# Properties predicted by machine learning for known or invented materials (not simulated directly)

ML-r2SCAN meta-GGA run on amorphous Mg₀.₆₁Si₀.₃₉O₁.₂₇N₀.₀₈ (remark: a learned potential made the glass) finished: predicted electronic gap counting tail states = 3.64 eV
ML-r2SCAN+D3 run on amorphous Ge38Sb13Te30Se19 (remark: a learned potential made the glass) finished: predicted E_gap (excl. tail states) = 1.07 eV
ML-HSE06 hybrid DFT run on amorphous Ge₉Si₁₀Te₈₁ (at.%) (remark: a learned potential made the glass) finished: predicted E_gap (excl. tail states) = 1.34 eV
ML-r2SCAN+D3 run on amorphous As₂₆Te₆₅Se₉ (at.%) (remark: a learned potential made the glass) finished: predicted E_gap (excl. tail states) = 0.99 eV